stack of two CdSeO3(H2O) monolayers / ML-r²SCAN+rVV10 (remark: this method failed a lab check) / interfacial work of separation: 0.256 J/m^2